Estimates for ideal, clean interfaces

According to ML-estimated r2SCAN+rVV10, Pnma FeB(001) on a P6_3/mmc Sr(0001) substrate has a work of separation of 1.86 J/m².
According to ML-estimated r2SCAN+rVV10, P4/mmm TiAlN2(001) [rock salt (100)] on Pnma Nd2S3(101) (remark: this method failed a lab check: work of separation) has a work of separation of 0.99 J/m².
At the ML-estimated r2SCAN+rVV10 level, Cmcm YGe3(001) on P63/mmc Ta3AlC2(0001) shows a work of separation of 3.48 J/m².
At the ML-estimated r2SCAN+rVV10 level, P6_3/mmc PtSn(10-11) on a Fm-3m Mg2Sn(110) substrate (remark: this method failed a lab check: work of separation) shows a work of separation of 2.12 J/m².
According to ML-estimated r2SCAN+rVV10, a Bi(0001) coating on FeB-structured TiSi(001) (remark: this method has passed no lab check, and failed one on pairs that react) has a work of separation of 0.95 J/m².
According to ML-estimated r2SCAN+rVV10, Cmcm TaB(010) on a P6_3/mmc Nb2GaC(0001) substrate has a work of separation of 5.95 J/m².
According to ML-estimated r2SCAN+rVV10, Pbcn W2C(010) on P42/mnm Ti2N(111) has a work of separation of 4.91 J/m².
At the ML-estimated r2SCAN+rVV10 level, R-3m Ti5Al2C3(0001) on a Fm-3m SrF2(111) substrate (remark: this method failed a lab check: work of separation) shows a work of separation of 0.89 J/m².